Within ML-r²SCAN, LaCaPt2Sn4 (Amm2) is found to have a longitudinal acoustic velocity of 3.69 km s⁻¹.